## amorphous Ga18Sn14Ge51S17 (at.%)
ML-r²SCAN+rVV10 results
remark: a learned potential made the glass
E-modulus: 70 GPa

## amorphous La72Si18Hf10 oxynitride with 50% N
ML-r²SCAN+rVV10 results
remark: a learned potential made the glass
E-modulus: 85 GPa